Estimated by a model fitted to DFT

cubic Nb(110) on top of cubic LaZn(100) was studied in ML-estimated r2SCAN+rVV10, where its work per unit area to separate the interface into two free surfaces equals 3.08 J/m2.
Within ML-estimated r2SCAN+rVV10, Fm-3m Ni(100) on P63/mmc Co(0001) is found to have a work per unit area to separate the interface into two free surfaces of 4.33 J/m2.
Within ML-estimated r2SCAN+rVV10, cubic Yb(110) on top of cubic PbF2(111) (remark: this method failed a lab check: work of separation) is found to have a work per unit area to separate the interface into two free surfaces of 1.44 J/m2.
Within ML-estimated r2SCAN+rVV10, orthorhombic SrZrO3(001) on top of tetragonal PbTiO3(100) is found to have a work per unit area to separate the interface into two free surfaces of 2.02 J/m2.
Pd(111) deposited on C49-structured ZrSi2(001) was studied in ML-estimated r2SCAN+rVV10 (remark: this method has passed no lab check, and failed one on pairs that react), where its reversible work per unit area to separate the interface into two free surfaces equals 4.33 J/m2.
Within ML-estimated r2SCAN+rVV10, rhombohedral KHoS2(10-14) on top of tetragonal AlGaAs2(100) [zincblende (110)] is found to have a work per unit area to separate the interface into two free surfaces of 0.74 J/m2.
Within ML-estimated r2SCAN+rVV10, Fm-3m Cu(111) on P213 FeSi(100) (remark: this method failed a lab check: work of separation) is found to have a work per unit area to separate the interface into two free surfaces of 3.57 J/m2.
Within ML-estimated r2SCAN+rVV10, cubic Co(100) on top of tetragonal Cu2HgGeS4(001) (remark: this method failed a lab check: work of separation) is found to have a work per unit area to separate the interface into two free surfaces of 2.33 J/m2.
Ni(001) deposited on SnO2-ended cubic perovskite-structured BaSnO3(001) was studied in ML-estimated r2SCAN+rVV10 (remark: this method failed a lab check: a work of adhesion's change between two substrates), where its reversible work per unit area to separate the interface into two free surfaces equals 2.27 J/m2.
Within ML-estimated r2SCAN+rVV10, cubic CdTe(100) on top of cubic Na3OCl(100) is found to have a work per unit area to separate the interface into two free surfaces of 0.9 J/m2.
Within ML-estimated r2SCAN+rVV10, I4/mmm Gd2BiO2(101) on Fm-3m Ir2P(111) is found to have a work per unit area to separate the interface into two free surfaces of 2.03 J/m2.
Within ML-estimated r2SCAN+rVV10, hexagonal Ru(0001) on top of hexagonal NaO(0001) (remark: this method failed a lab check: work of separation) is found to have a work per unit area to separate the interface into two free surfaces of 1.57 J/m2.
Fm-3m Pt(100) on Pm-3m TmAu(100) was studied in ML-estimated r2SCAN+rVV10, where its work per unit area to separate the interface into two free surfaces equals 5.21 J/m2.
Within ML-estimated r2SCAN+rVV10, hexagonal Mn5Ge3(10-10) on top of cubic In2O3(110) (remark: this method failed a lab check: work of separation) is found to have a work per unit area to separate the interface into two free surfaces of 1.81 J/m2.
I4/mcm Ta5Ge3(101) on P-62m Pt2Ge(11-21) was studied in ML-estimated r2SCAN+rVV10, where its work per unit area to separate the interface into two free surfaces equals 3.57 J/m2.
hexagonal La10Si8O3(10-10) on top of cubic Ta(100) was studied in ML-estimated r2SCAN+rVV10, where its work per unit area to separate the interface into two free surfaces equals 2.79 J/m2.